None of the values below was calculated or measured; each is a machine-learned estimate of what the named method would yield. Some random noise has been added.

ML-predicted r²SCAN+rVV10 predicts the relaxed work of separation (impurity left on the energetically preferred surface) for Ru(0001) bonded to rhombohedral perovskite-structured LaAlO3(10-14) with 1.2e15 atoms/cm² of Si in between (remark: this method failed a lab check: a work of adhesion's change between two substrates) to be 1.9 J/m².
The entry for a film of Ti(0001) on Al-terminated 211 MAX-structured Ti2AlC(0001) with a sheet density of 5.3e14 C atoms per cm² at the interface (remark: this method has passed no lab check, and failed one on pairs that react) records the ML-predicted r²SCAN+rVV10 film-substrate work of separation (including relaxation, with the impurity remaining on the surface where it is more stable) as about 3.3 J/m².
Within the ML-predicted HSE06 approximation, the complex binding energy (> 0 is attractive) for neutral defects for a vanadium dopant on an aluminum site paired with an interstitial titanium atom in zinc-blende aluminum arsenide takes the value about 1.4 eV.
System: the defect in diamond cubic Si (Fd-3m) made by adding an interstitial Li atom to the SV cluster; functional: ML-predicted HSE06; interstitial binding energy (relative to the existing neutral cluster and a distant neutral interstitial, positive if bound): 2.1 eV.
Question: For Pd on Al's site next to interstitial Pd in theta-Al2O3 (C2/m), what is the binding energy (neutral defects, positive if bound) in ML-predicted HSE06? Answer: 1.5 eV.
We report the ML-predicted HSE06 pairing energy (neutral pair from neutral constituents, > 0 is attractive) for a palladium–ruthenium defect pair (Pd_{Si}–Ru_{i}) in zinc-blende SiGe (F-43m, chemically ordered alloy) as about 2.3 eV.
For the NiAs/Ge(001) interface with a single vanadium interstitial (remark: an idealized interface), ML-predicted r2SCAN gives the solute segregation energy (energy with the dopant at its preferred interface site less that with it in the semiconductor) as about -3.1 eV.
According to ML-predicted r2SCAN, the impurity-modified work of separation for the Ga(010)-on-Al2O3(01-12) (corundum type) interface carrying 0.71 ML of O (remark: not checked against measurements) equals 1.1 J/m².
Density functional theory with ML-predicted HSE06 puts the complex binding energy (energy released on pairing) for neutral defects for the S–Sn complex (S_O–Sn_Hf) in o-HfO2 (#29) at about 0.89 eV.
The entry for an extra Al atom between lattice sites at the interface between Nb3Ge (A15) and Si(111) (remark: an idealized interface) records the ML-predicted r2SCAN interface segregation energy as -2.8 eV.
Using ML-predicted r2SCAN, we find that the impurity-modified work of separation for the Al(111)/Si3N4(10-10) (β-silicon nitride type) interface after the addition of Zr at 6.8 atoms per nm² (remark: not checked against measurements) is 2.9 J/m².
The ML-predicted r2SCAN functional places the work of separation after relaxation for β-YF3-structured YF3(001) covered first with 0.57 ML of C and then with RuAl(110) (remark: not checked against measurements) at about 0.7 J/m².
Question: For B on a host lattice site at the Ge(111) face beneath a layer of WNi4 (remark: an idealized interface), what is the dopant segregation energy (positive if the dopant prefers the semiconductor interior to every interface site) in ML-predicted r2SCAN? Answer: -0.67 eV.
For the binding energy E_b (positive if bound) for neutral pair from neutral constituents of carbon on the oxygen site neighboring boron on the hafnium site in tetragonal HfSiO₄ (I4₁/amd), ML-predicted HSE06 yields 2.7 eV.
Evaluating the E_b (positive = bound) for neutral pair from neutral constituents for a vacancy–vacancy defect pair (VO–VO) in C-type Sc2O3 with ML-predicted HSE06 gives -0.5 eV.
Checked the ML-predicted r2SCAN relaxed separation work for Ba(110) on calcium hexaboride-structured LaB6(111) with 2.7e14 S atoms per square centimetre trapped beneath the film (remark: not checked against measurements) and got 1.1 J/m².
For a system consisting of one P atom in place of a host Ge atom at the plane of contact between Cu (fcc) and Ge(001) (remark: an idealized interface), the ML-predicted r2SCAN segregation energy (final minus initial energy as the dopant leaves the semiconductor interior for the best interface site) is -1.4 eV.
[ML-predicted HSE06] The binding energy (neutral pair from neutral constituents, positive means attraction) for Li on Ce's site next to W on Ce's site in ceria (CeO2) (Fm-3m) is about 1.0 eV.
